Estimates for ideal, clean interfaces

With estimated r²SCAN+rVV10, we obtain for hexagonal zirconium diboride (0001) on tetragonal TiGa₃(112) an interface separation energy of 3.8 J/m^2.
With estimated r²SCAN+rVV10, we obtain for Pm-3m ZrIr3(110) on C2/m Ga2O3(100) (remark: this method failed a lab check: work of separation) an interface separation energy of 1.6 J/m^2.
Calculations on R-3m Ge4As2Te7(0001) on R-3m Sb2Te3(0001) with estimated r²SCAN+rVV10 yield an interface separation energy of 0.3 J/m^2.